Approximate values from a learned model for possibly hypothetical materials.

With ML-r2SCAN+U, we obtain for RbNiAsO4 [#148] a mh of 13.0 m0.
Calculations on SnH2Br2 [#4] with ML-r2SCAN+rVV10 yield a mh of 0.95 m0.
Calculations on AcLiO2 [#194] with ML-r²SCAN yield a mh of 1.97 m0.
Calculations on Na2LiBiBr6 [R3] with ML-r2SCAN+rVV10 yield a mh of 4.7 m0.
Calculations on CaSnSe2 [#26] with ML-r²SCAN yield a mh of 0.270 m0.
Calculations on CaMoON2 [#26] with ML-r²SCAN yield a mh of 1.44 m0.
With ML-r2SCAN+rVV10, we obtain for BaSr2CaSe4 [#10] a mh of 0.82 m0.
Calculations on Ca2H2O [#164] with an ML model of a calculation of effective masses (r2SCAN on HSE06's structure, without spin-orbit coupling) yield a ⟨mh*⟩ of 0.66 m0.
Calculations on Li2Y3Sb3S13 [P21/c] with ML-r2SCAN, without spin-orbit coupling, averaged at 300 K, over all directions yield a ⟨mh*⟩ of 2.34 m0.
Calculations on GdWO4Br [P-1] with ML-r²SCAN yield a mh of 1.24 m0.
With ML-r2SCAN+rVV10, we obtain for C7H5Br2NO [Cc] a mh of 6.0 m0.
With ML-r2SCAN+U, we obtain for BaLu2VO5 [#71] a mh of 10.0 m0.
With ML-r2SCAN+rVV10, we obtain for Sn5H5N5O5 [#15] a mh of 1.74 m0.
Calculations on TlRhGeO3 [#11] with ML-r2SCAN+rVV10 yield a mh of 1.52 m0.
Calculations on CuCrAs2O7 [#1] with ML-r2SCAN+U yield a mh of 10.2 m0.
Calculations on CaScLiTe2Se [#63] with ML-r2SCAN+rVV10 yield a mh of 0.46 m0.
With an ML model of a calculation of effective masses (r2SCAN on HSE06's structure, without spin-orbit coupling), we obtain for CdZn3Se4 [#215] a ⟨mh*⟩ of 0.72 m0.
With ML-r2SCAN+rVV10, we obtain for C11H11FN2O [#4] a mh of 8.6 m0.
Calculations on CsNaY2W4O16 [#82] with ML-r²SCAN yield a mh of 5.1 m0.
With ML-r2SCAN+U+rVV10, we obtain for MnZr2Cl6 [#164] a mh of 2.44 m0.
With ML-r²SCAN, we obtain for K4SrY2Zn2H16 [#166] a mh of 1.10 m0.
Calculations on Na8CeO6 [R-3] with ML-r²SCAN yield a mh of 10.8 m0.
With ML-r2SCAN+U+rVV10, we obtain for K2Co3F8 [#12] a mh of 18.2 m0.
With ML-r2SCAN+rVV10, we obtain for C4H4CoN2O10Fe4 [#11] a mh of 13.5 m0.